Machine-learning estimates, not calculations

Compound & Theory & Remark & Work of separation [J/m²] \\
\hline
TaRu(101) [P4/mmm]/YGe(001) [Cmcm] interface & surrogate r2SCAN+rVV10 & - & 2.62 \\
thorium oxysulfide (001) [P4/nmm]/strontium hafnate (010) [Pnma] interface & surrogate r2SCAN+rVV10 & - & 0.97 \\
argon(100) [Fm-3m]/Sr3SiO(010) [Pnma] interface & surrogate r2SCAN+rVV10 & - & 0.14 \\
Ta3Al2C(110) [P4132]/CaZn2As2(0001) [P-3m1] interface & surrogate r2SCAN+rVV10 & this method failed a lab check: work of separation & 2.27 \\
P6/mmm SrPd5(0001) on R-3 CaSnO3(01-12) & surrogate r2SCAN+rVV10 & this method failed a lab check: work of separation & 1.36 \\
Fm-3m Th(111) on R-3m RbHoO2(0001) & surrogate r2SCAN+rVV10 & this method failed a lab check: work of separation & 0.25 \\
PtSn2(110) [Fm-3m]/Ca2AsI(10-14) [R-3m] interface & surrogate r2SCAN+rVV10 & this method failed a lab check: work of separation & 0.71 \\
holmium(10-11) [P63/mmc]/Ir4Si5(100) [P21/m] interface & surrogate r2SCAN+rVV10 & - & 3.79 \\
Hf3Te2(001) [I4/mmm]/strontium hafnate (010) [Pnma] interface & surrogate r2SCAN+rVV10 & this method failed a lab check: work of separation & 0.45 \\
copper(111) deposited on rhenium trioxide (110) (rhenium trioxide structure) & surrogate r2SCAN+rVV10 & this method has passed no lab check, and failed one on pairs that react & 0.88 \\
Sc3InN(100) [Pm-3m]/copper monotelluride (001) [Pmmn] interface & surrogate r2SCAN+rVV10 & - & 1.64 \\
Fm-3m PbS(110) on R-3m RbTbSe2(10-14) & surrogate r2SCAN+rVV10 & - & 0.55 \\
yttrium dodecaboride (100) [Fm-3m]/AlGa3N4(010) [Cm] [wurtzite (11-20)] interface & surrogate r2SCAN+rVV10 & this method failed a lab check: work of separation & 3.38 \\
platinum(100) [Fm-3m]/Sr3SiO(010) [Pnma] interface & surrogate r2SCAN+rVV10 & this method failed a lab check: work of separation & 2.28 \\
P63/mmc PtSn(10-10) on Pm-3m ScRh3(100) & surrogate r2SCAN+rVV10 & - & 3.02 \\
Ti2GaC(0001) [P63/mmc]/TaRu(110) [P4/mmm] interface & surrogate r2SCAN+rVV10 & - & 5.16 \\
NdPt2(110) [Fd-3m]/titanium aluminum carbide 312 (0001) [P63/mmc] interface & surrogate r2SCAN+rVV10 & - & 4.13 \\
tantalum disulfide (0001) [P63/mmc]/Nb3Si2(110) [P4/mbm] interface & surrogate r2SCAN+rVV10 & - & 2.03 \\
Fm-3m Pt(111) on R-3m Bi(0001) & surrogate r2SCAN+rVV10 & - & 1.61 \\
Ibam SiSe2(010) on I41/amd HfSiO4(110) & surrogate r2SCAN+rVV10 & - & 0.24 \\
silver gallium telluride (110) [I-42d]/cadmium tin arsenide (110) [I-42d] interface & surrogate r2SCAN+rVV10 & - & 1.05 \\
TiAlN2(001) [P4/mmm] [rock salt (100)]/HoRh(100) [Pm-3m] interface & surrogate r2SCAN+rVV10 & - & 3.28 \\
copper(001) deposited on Nb-terminated niobium diboride (0001) (aluminium diboride structure) & surrogate r2SCAN+rVV10 & this method has passed no lab check, and failed one on pairs that react & 4.55 \\
diiron boride (101) [I4/mcm]/PdGa(110) [P213] interface & surrogate r2SCAN+rVV10 & - & 3.22 \\
tungsten carbide (10-11) [P-6m2]/nickel monosilicide (011) [Pnma] interface & surrogate r2SCAN+rVV10 & - & 3.73 \\
TiAl(101) on SiC(110) (zinc blende structure) & surrogate r2SCAN+rVV10 & this method failed its lab check & 3.46 \\
cerium(001) deposited on Pt-terminated PtCoO2(0001) (delafossite structure) & surrogate r2SCAN+rVV10 & this method has passed no lab check, and failed one on pairs that react & 5.7 \\
yttrium disilicide (10-10) [P6/mmm]/lanthanum oxyfluoride (001) [P4/nmm] interface & surrogate r2SCAN+rVV10 & this method failed a lab check: work of separation & 1.06 \\
PdHg(110) [P4/mmm]/tungsten carbide (11-20) [P-6m2] interface & surrogate r2SCAN+rVV10 & - & 2.64 \\
Pnma HfSi(001) on I4/mmm In(101) & surrogate r2SCAN+rVV10 & - & 1.7 \\
lead fluorobromide (001) [P4/nmm]/RbErS2(0001) [R-3m] interface & surrogate r2SCAN+rVV10 & - & 0.21 \\
palladium(001) deposited on tantalum hemicarbide (01−11) (anti-CdI2 structure) & surrogate r2SCAN+rVV10 & this method has passed no lab check, and failed one on pairs that react & 4.32 \\